# Approximate values from a learned model for known or invented materials (not simulated directly)

crystal & space group & system & theory & remark & result \\
\hline
K$_{10}$Na$_5$Al$_5$As$_6$P$_4$ & No. 62 & - & ML-r2SCAN+rVV10 & - & effective mass of electrons 0.34 m_e \\
amorphous SiO$_2$/Y$_2$O$_3$-doped HfO$_2$ (6.3 mol% SiO$_2$ and 5.8 mol% Y$_2$O$_3$) & - & - & ML-r2SCAN+rVV10 & a learned potential made the glass & formation energy per atom -3.71 eV atom⁻¹ \\
Ca2CrRe2O12 & Pbcn & - & ML-DFT (r2SCAN) & - & hole mass 13.3 m_e \\
Ag$_2$ZnSnSe$_2$S$_2$ & No. 42 & - & ML-r2SCAN and r2SCAN+rVV10 & - & electronic contribution to the dielectric constant 8.2 \\
Ra$_5$In$_3$ & No. 140 & - & ML-r2SCAN+rVV10 & - & E$_{form}$ -0.35 eV atom⁻¹ \\
LiInMo$_3$O$_8$ & No. 156 & - & ML-r2SCAN+U & - & static relative permittivity 13.0 \\
TiMgNi$_4$ & No. 191 & - & ML-DFT (r2SCAN) & - & E$_{form}$ -0.26 eV atom⁻¹ \\
barium tetragermanate & No. 150 & iron at the germanium position & ML-hybrid DFT (HSE06) & further charges may be stable & (−/0) acceptor level above the valence band 1.82 eV \\